Values estimated by a neural network for real and hypothetical materials (not simulated directly).

compound  space group  functional  CBM effective mass [m_0]
AgAsCu2S4  I-4  ML-r2SCAN+rVV10  0.204
C12H18Cl4N2OZn  P-1  ML-r2SCAN+rVV10  8.7
MgSeO4  Pmn21  ML-DFT-r2SCAN  0.51
CaGa2H5LiO12P2  P2_12_12_1  ML-DFT-r2SCAN  0.50
Ca2O8Sn3  C2  ML-DFT-r2SCAN  0.37
Ba4Sn4O11  Pm  ML-DFT-r2SCAN  0.41
Ba5O10Sb2  Cmc2_1  ML-DFT-r2SCAN  0.50
Cu3Sr9I4O16F4  P422  ML-DFT-r2SCAN  6.1
CrO5Sr2  I4mm  ML-DFT-r2SCAN  7.1
MgAl2GeP4  Pc  ML-r2SCAN+rVV10  0.51
As3Ba2Nb  Cmce  ML-r2SCAN+rVV10  0.57
BaF5Pd  C2/c  ML-DFT-r2SCAN  1.52
Cs3F9Hg2Mg  P-3m1  ML-DFT-r2SCAN  0.53
Cl6CsSrU  P-1  ML-r2SCAN+U  4.2
NaS3Ta  F-43m  ML-DFT-r2SCAN  0.46
C14H13BrO3  P-1  ML-r2SCAN+rVV10  7.5